Surrogate-model predictions

β-Si3N4, Be at a site normally held by Si with O at an interstitial site as its nearest neighbour / ML-estimated HSE06 (remark: shallow levels aren't counted) / ε(-1/-2) above the valence band maximum 1.97 eV